Surrogate-model predictions

- Fm-3m TiC(100) on P63/mmc Dy(10-10): ML-predicted r2SCAN+rVV10 interface separation energy 2.56 J/m2
- NaH (100) [Fm-3m] on top of NdNbO4 (010) [C2/c]: ML-predicted r2SCAN+rVV10 interface separation energy 0.57 J/m2